Values estimated by a neural network for known or invented materials (not calculations)

We ran an ML model of a dielectric-dependent hybrid + spin-orbit coupling on the potassium tantalate–PbSn0.75Ti0.25O3 heterointerface on YInO3(001) (remark: this method failed a lab check) and found that its CBM of PbSn0.75Ti0.25O3 relative to KTaO3 is 0.33 eV.
When CsK2LiU2Se6 [P4mm] is calculated with ML-HSE06, the predicted VBM–CBM gap is 1.98 eV.
When Fm-3m YSe(100) on Pm-3m SrHg(100) is calculated with ML-r²SCAN+rVV10 (remark: this method failed a lab check), the work of separation W_sep is 1.10 J m⁻².
When NaSbO [P2/m] is calculated with ML-r2SCAN, the bulk modulus B0 is 35.2 GPa.
We ran ML-r²SCAN+rVV10 with HSE06 band edges on the tin(100)/strontium sulfide (100) contact (remark: this method failed a lab check) and found that its electron injection barrier is 1.39 eV.
We ran ML-r²SCAN+rVV10 on amorphous silicon barium oxynitride (Ba/(Si+Ba) = 0.33, N/(N+O) = 0.3) (remark: a learned potential made the glass) and found that its energy of formation from the elements is -2.53 eV/atom.
When the In0.5625Al0.4375Sb–Al0.5Ga0.5As0.5Sb0.5 heterointerface on In0.3125Ga0.6875Sb(001) is calculated with ML-HSE06 + spin-orbit coupling (remark: this method failed a lab check), the CBM of Al0.5Ga0.5As0.5Sb0.5 relative to In0.5625Al0.4375Sb is -0.39 eV.
We ran ML-r²SCAN+rVV10 with HSE06 band edges on boron replacing sulfur in AgInTeS [Cc] (remark: further charges may be stable) and found that its acceptor level (0/1−) above Ev is 0.50 eV.
When Ba4Bi2As [C2/m] is calculated with ML-HSE06, the predicted VBM–CBM gap is 0.00 eV.
We ran ML-r2SCAN on Cs3Ge(OH)S3·H2O [P-1] (remark: without LO-TO splitting) and found that its maximum zone-center phonon frequency (no LO-TO splitting) is 3254 cm⁻¹.
We ran ML-r²SCAN+rVV10 on C4H4O4Br2 [C2/c] and found that its ΔHf is -0.57 eV/atom.
When beryllium oxide (0001)B grown on lanthanum gallate (100) is calculated with ML-r²SCAN+rVV10 with HSE06 band edges, the VBM of BeO relative to LaGaO3 is -0.44 eV.
We ran ML-r²SCAN+rVV10 on a (010)-oriented surface of hafnium trisulfide (HfS3) [Cmcm] (from the bulk band edges) and found that its ionization potential is 6.06 eV.
When K2PbGeCl6 (11-20) [R3] is calculated with ML-r²SCAN+rVV10, the ionization potential is 6.12 eV.
When the Ti5Si4(001)/HoAuSn(100) contact is calculated with ML-r²SCAN+rVV10 with HSE06 band edges (remark: this method failed a lab check; 4f levels left out), the electron injection barrier is 0.22 eV.
When Ni6Bi21SbTe5 [P1] is calculated with ML-r²SCAN+rVV10, the Drude plasma frequency is 2.21 eV.